RuZnBa2O6 (Fm-3m) was studied in ML-r2SCAN, where its mean field temperature equals 159 K. NiCoNaF7 (P-3) was studied in ML-r²SCAN+U, where its mean field temperature equals 6.9 K.